Surrogate-model predictions

Calculations on I4/mmm MoSi₂ (101) grown on R-3c LaAlO₃ (11-20) with ML-estimated r2SCAN+rVV10 (remark: this method failed a lab check: work of separation) yield a W_sep of 1.5 J/m².
With ML-estimated r2SCAN+rVV10, we obtain for P4/mmm CoPt (100) grown on R-3m NaTlO₂ (10-14) (remark: this method failed a lab check: work of separation) a W_sep of 2.1 J/m².
Calculations on P4/mbm V₃B₂ (110) grown on Fddd Ag₂SO₄ (011) with ML-estimated r2SCAN+rVV10 (remark: this method failed a lab check: work of separation) yield a W_sep of 2.6 J/m².
With ML-estimated r2SCAN+rVV10, we obtain for R32 Ni₃Se₂ (01-12) grown on P2/c MgWO₄ (110) (remark: this method failed a lab check: work of separation) a W_sep of 0.7 J/m².